Machine-learning estimates, not calculations

formula  space group  system  functional  migration barrier [eV]
fluorite-type CaF₂  Fm-3m, #225  interstitial gold (Auᵢ) diffusion, q = +3  estimated r2SCAN  1.92
4H-SiC  P6₃mc, #186  vacancy-mediated manganese diffusion on the carbon sublattice, q = -3  ML-estimated r2SCAN  4.27